Surrogate-model predictions

polar orthorhombic HfO2 [#29], Na_i–Mn_i pair
functional: ML-HSE06
binding energy Eb (neutral pair from neutral constituents, positive = bound): 1.53 eV

monoclinic ZrO2, Mg_Zr–In_Zr pair
functional: ML-HSE06
remark: shallow levels aren't counted
transition level (-1/-3) above Ev: 1.73 eV

Al2O3 [#12], ruthenium diffusing interstitially, θ-phase, triply positive
functional: ML-predicted r²SCAN
migration barrier: 1.19 eV

CdTe, tungsten diffusing interstitially, doubly positive
functional: ML-predicted r²SCAN
migration barrier: 1.02 eV

4H-SiC, O_i–Zn_C pair
functional: ML-HSE06
remark: shallow levels aren't counted
acceptor level (0/-1) above Ev: 1.67 eV

Si, Cu_i–Mg_Si pair
functional: estimated HSE06
binding energy Eb (Mg_Si⁰ + Cu_i⁺¹ -> (Mg_Si-Cu_i)⁺¹, positive = bound): 0.91 eV

HfZrO4 [Pc], vacancy of Hf next to interstitial Co, an ordered alloy
functional: estimated HSE06
binding energy Eb (V_Hf⁻² + Co_i⁺² -> (V_Hf-Co_i)⁰, positive = bound): 3.84 eV

GaN, Ga_i–V_N pair
functional: ML-HSE06
remark: shallow levels aren't counted
transition level (+4/+3) above Ev: 0.87 eV

GaAs, pair made of a vanadium interstitial and a strontium atom occupying a gallium lattice site
functional: estimated HSE06
remark: shallow levels aren't counted
donor level (+1/0) above Ev: 0.73 eV

low quartz (SiO2), pair made of a vanadium interstitial and a fluorine atom occupying an oxygen lattice site
functional: ML-estimated HSE06
binding energy Eb (F_O⁺¹ + vanadium_i⁺¹ -> (F_O-vanadium_i)⁺², positive = bound): -0.77 eV

zinc blende SiGe, V_Si–Mg_Si pair, an ordered alloy
functional: estimated HSE06
remark: shallow levels aren't counted
double acceptor level (-1/-2) above Ev: 0.7 eV

Ga2O3 [#12], tellurium–vacancy pair moving on the oxygen sublattice, β-phase, doubly positive
functional: ML-predicted r²SCAN
migration barrier: 3.06 eV